Rough figures, taken from calculations and perturbed at random

alpha-quartz SiO2 in P3221, Ga on Si's site next to interstitial K / approximate HSE06 (remark: the host may rearrange around Ga_Si–K_i(-2); some electrons of Ga_Si–K_i(-2) may be the host's own) / thermodynamic charge transition level (0/-2) from the valence band 7.4 eV
β-Ga2O3 in C2/m, Ti occupying one Ga site next to the Hf_Ga substitutional defect / approximate HSE06 / neutral complex dissociation energy -0.02 eV
α-Al2O3, substitutional Si on the Al site in the first coordination shell of the C-on-Al substitution / approximate HSE06 (remark: C_Al–Si_Al(-2) has rearranged away from the named sites; the host may rearrange around C_Al–Si_Al(-2); C_Al–Si_Al(-3) has rearranged away from the named sites; the host may rearrange around C_Al–Si_Al(-3)) / location of ε(-2/-3) above the valence band edge 6.4 eV
wurtzite GaN in P63mc, Be in place of one Ga atom paired with a Be atom at an interstitial site / approximate HSE06 / neutral complex dissociation energy 4.91 eV
zinc-blende GaAs, S interstitial in charge state 0 / approximate r2SCAN / rate-limiting migration barrier (in all three dimensions) 0.92 eV
wurtzite AlN, vacancy left by a missing Al atom directly beside Zr occupying one Al site / approximate HSE06 (remark: v_Al can rearrange into a lower defect) / binding energy of the +2 complex -0.47 eV
zinc-blende BAs, Au in interstitial configuration, q = +1 / approximate HSE06 / migration enthalpy (in all three dimensions) 1.06 eV
B3 AlAs, complex of substitutional Be on the Al sublattice and a V_Al vacancy / approximate HSE06 (remark: the host may rearrange around Be_Al–v_Al(0); Be_Al–v_Al can rearrange into a lower defect; v_Al(+1) can rearrange into a lower defect; v_Al can rearrange into a lower defect) / binding energy of the pair in charge state 0 1.28 eV
diamond cubic Si in Fd-3m, interstitial Si atom immediately neighbouring the Bi-on-Si substitution / approximate HSE06 / fixed-charge binding energy (q = +1) -0.13 eV
monoclinic HfO2, Mg substituting for Hf next to Si in place of one Hf atom / approximate HSE06 (remark: some electrons of Mg_Hf–Si_Hf(-3) may be the host's own; some electrons of Mg_Hf–Si_Hf(-4) may be the host's own; Mg_Hf–Si_Hf(-4) may not be converged) / position of the -3/-4 level above the VBM 5.38 eV
cubic Y2O3 in Ia-3, V_O defect in the first coordination shell of the F_O substitutional defect / approximate HSE06 / binding energy for all-neutral constituents 0.32 eV
rutile GeO2 in P42/mnm, Si_Ge substitutional defect with one As atom in place of a host Ge atom as its nearest neighbour / approximate HSE06 / binding energy of the complex formed via As_Ge(-1) + Si_Ge(0) → As_Ge–Si_Ge(-1) 0.28 eV
diamond (C), S on C's site next to interstitial H / approximate HSE06 / energy lowering upon pairing, S_C(0) + H_i(-1) → S_C–H_i(-1) 1.52 eV
cubic ZnS, 1NN complex of the Zn vacancy with the Zn vacancy / approximate HSE06 (remark: v_Zn–v_Zn(-4) is lower with its parts further apart; v_Zn–v_Zn(-4) may not be converged; v_Zn–v_Zn can rearrange into a lower defect) / ε(-3/-4) referenced to the valence band edge 2.61 eV
zinc-blende ZnSe, N_Se-V_Se complex / approximate HSE06 / energy lowering upon pairing, N_Se(-1) + v_Se(+2) → N_Se–v_Se(+1) 0.95 eV
beta-Si3N4 in P63/m, Al in place of one Si atom paired with substitutional C on the Si sublattice / approximate HSE06 / E_B (neutral) 0.66 eV
rutile TiO2, F on O's site next to a vacancy of O / approximate HSE06 (remark: sensitive to the host's soft mode) / binding energy (Fermi level at the host's own trapped electron's level) -0.09 eV
4H-SiC, complex of Ti at a site normally held by Si and a single Ge atom replacing Si at nearest-neighbour separation / approximate HSE06 / stabilization energy of the pair in Ge_Si(0) + Ti_Si(0) → Ge_Si–Ti_Si(0) 0.35 eV
bulk 2H-WS2, complex of the O-on-S substitution and an empty S lattice site at nearest-neighbour separation / approximate HSE06 / binding energy (positive if they attract) (O_S(0) + v_S(-1) → O_S–v_S(-1)) -0.15 eV
zinc-blende InP, Si atom occupying an In site beside a P_In substitution / approximate HSE06 / binding energy (positive if they attract) (P_In(+2) + Si_In(+1) → P_In–Si_In(+3)) -0.86 eV
germanium, Ge vacancy beside a Bi atom occupying a Ge site / approximate HSE06 / charge-neutral pair binding energy 1.94 eV
fcc Au, Zn on the Au site paired with a Au vacancy / approximate r2SCAN / energy barrier for diffusion (excluding formation) (in all three dimensions) 0.26 eV
2H-WSe2, nearest-neighbor pair of a missing tungsten atom and a vacant tungsten site / approximate HSE06 (remark: v_W–v_W(-3) may not be converged) / binding energy (positive if they attract) (Fermi level at the conduction band's bottom) 0.74 eV
bixbyite In2O3, 1NN complex of substitutional Zr on the In site with an empty In lattice site / approximate HSE06 (remark: Zr_In–v_In(+2) can rearrange into a lower defect; the host may rearrange around Zr_In–v_In(+2); v_In(+2) can rearrange into a lower defect; the host may rearrange around v_In(+2)) / complex binding energy with E_F at the host's own trapped hole's level -0.37 eV
rhombohedral LiTaO3, interstitial Co atom, q = +1, unpaired electrons: 2 / approximate HSE06 / migration energy (within the (0 0 1) plane) 1.03 eV
HfZrO4 in Pc, Sr substituting for Hf paired with W substituting for Hf, an ordered alloy / approximate HSE06 (remark: the host may rearrange around Sr_Hf–W_Hf(+2)) / energy gain upon Sr_Hf(0) + W_Hf(+2) → Sr_Hf–W_Hf(+2) 0.1 eV
HfSiO4 in I41/amd, B_Si-Ti_Hf pair / approximate HSE06 / binding energy of the pair in charge state 0 0.09 eV
monoclinic ZrO2, Si on the Zr sublattice next to Ta substituting for Zr / approximate HSE06 (remark: some electrons of Si_Zr–Ta_Zr(-2) may be the host's own; some electrons of Si_Zr(-2) may be the host's own) / binding energy of the pair in charge state -2 0.14 eV
zinc-blende SiGe, Si vacancy next to an extra, interstitial F atom, an ordered alloy / approximate HSE06 (remark: v_Si–F_i(+1) can rearrange into a lower defect; v_Si–F_i(0) can rearrange into a lower defect) / +1/0 charge-state transition energy above the VBM -0.04 eV
Rh in Fm-3m, mobile interstitial He, fcc / approximate r2SCAN / migration energy (in all three dimensions) 0.26 eV
GaSb, Hf interstitial with charge +2, zinc-blende, unpaired electrons: 2 / approximate r2SCAN (remark: If the spin changes on the way, to 0 unpaired electrons, the barrier in r2SCAN could be as low as 1.38 eV) / diffusion barrier (in all three dimensions) 1.83 eV
ZnO in P63mc, interstitial La [+3], wurtzite / approximate HSE06 (remark: In r2SCAN a form with the displaced host atom further from the guest, or the host further rearranged, lies up to 0.5 eV below the lowest compact form) / activation energy for migration (in all three dimensions) 1.23 eV